Surrogate-model predictions

Formula; Space group; Case; Functional; Result
ZB GaAs; -; defect pair of magnesium on the gallium site and a vanadium interstitial defect; ML-HSE06; binding energy ((Mg_Ga–vanadium_i)^{×} formed from Mg_Ga′ + vanadium_i^{•}, energy released on pairing) 0.54 eV
monoclinic HfO2; P21/c, No. 14; defect pair of lutetium on the hafnium site and phosphorus on the hafnium site (LuHf–PHf); ML-estimated HSE06; binding energy ((Lu_Hf–P_Hf)′′′′ formed from Lu_Hf′ + P_Hf′′′, energy released on pairing) -0.38 eV
theta-Al2O3; C2/m; C on O's site next to Cu on Al's site; ML-predicted HSE06; binding energy ((C_O–Cu_Al)^{••} formed from C_O^{•••} + Cu_Al′, energy released on pairing) 4.3 eV
copper oxide Cu2O; Pn-3m, No. 224; defect pair of aluminum on the copper site and a nickel interstitial defect (Al_Cu–Ni_i); ML-estimated HSE06; binding energy ((Al_Cu–Ni_i)^{×} formed from Al_Cu^{×} + Ni_i^{×}, energy released on pairing) 0.15 eV